Estimates for ideal, clean interfaces

Calculations on a body-centered cubic tantalum (110)/B3 beryllium telluride (111)B junction with estimated r2SCAN+rVV10 (remark: this method failed a lab check: work of separation) yield a W_sep of 1.73 J/m2.